Surrogate-model predictions for possibly hypothetical materials (not simulated directly):

formula; symmetry; theory; result
NiFeB14; Imma; ML-r2SCAN meta-GGA; estimated band gap 0.0 eV
Be6Si16SnC20; Pmm2; ML-r2SCAN+rVV10; shear modulus 203 GPa